Estimates for ideal, clean interfaces

Cmcm BaPd(010) on I4/m Nb4N5(100)
functional: ML-r2SCAN+rVV10
work of separation: 1.6 J/m²

TiRu(110) grown on Pd(111)
functional: ML-r2SCAN+rVV10
work of separation: 5 J/m²

BaNb4O6(001) grown on LuS(100)
functional: ML-r2SCAN+rVV10
work of separation: 1.7 J/m²

TiSi2(111) [Fddd] grown on MoP2(010)
functional: ML-r2SCAN+rVV10
work of separation: 1.8 J/m²

VTc(110) grown on Li(100)
functional: ML-r2SCAN+rVV10
work of separation: 2.4 J/m²

Pnma SnS(100) on C2/c VS4(11-1)
functional: ML-r2SCAN+rVV10
work of separation: 0.3 J/m²

Ta2Se(001) grown on Co2Si(100)
functional: ML-r2SCAN+rVV10
work of separation: 1.8 J/m²

Na(100) grown on HfW2(100)
functional: ML-r2SCAN+rVV10
work of separation: 1.6 J/m²

Co2MnSi(110) grown on CuBr(110)
functional: ML-r2SCAN+rVV10
remark: this method failed a lab check: work of separation
work of separation: 1.3 J/m²

NbB(111) grown on Y3Ge5(011)
functional: ML-r2SCAN+rVV10
work of separation: 3 J/m²

MnAl(001) grown on Lu(0001)
functional: ML-r2SCAN+rVV10
work of separation: 3.4 J/m²

Fm-3m Ag(100) on Fm-3m Pt(100)
functional: ML-r2SCAN+rVV10
work of separation: 3.8 J/m²

P63/mmc Cr2AlC(10-10) on R-3m PtCoO2(01-12)
functional: ML-r2SCAN+rVV10
work of separation: 2.6 J/m²

SrSn(010) grown on CrB(111)
functional: ML-r2SCAN+rVV10
work of separation: 1.4 J/m²

P-3m1 Sc2C(01-11) on Im-3m Nb(110)
functional: ML-r2SCAN+rVV10
work of separation: 3 J/m²

Cu2ZnSnSe4(100) grown on Si(100)
functional: ML-r2SCAN+rVV10
work of separation: 1.8 J/m²

Nd2O2Se(01-11) grown on BaO(100)
functional: ML-r2SCAN+rVV10
work of separation: 0.8 J/m²

HfH2(101) grown on CdCl2(0001)
functional: ML-r2SCAN+rVV10
remark: this method failed a lab check: work of separation
work of separation: 0.3 J/m²

LiGa(111) grown on Ta2C(01-11)
functional: ML-r2SCAN+rVV10
work of separation: 2 J/m²

P4/mmm NbIr(110) on Pm-3m LaSn3(110)
functional: ML-r2SCAN+rVV10
work of separation: 2.9 J/m²

Sn(100) grown on PtGe2(110)
functional: ML-r2SCAN+rVV10
work of separation: 1.1 J/m²

W(110) on BaF2(111) (fluorite structure)
functional: ML-r2SCAN+rVV10
remark: this method failed a lab check: a work of adhesion's change between two substrates
work of separation: 0.7 J/m²

WC(11-20) grown on MgCu2(110)
functional: ML-r2SCAN+rVV10
work of separation: 3.6 J/m²

Mo3Al2C(100) grown on Ta3Al2C(100)
functional: ML-r2SCAN+rVV10
work of separation: 5.2 J/m²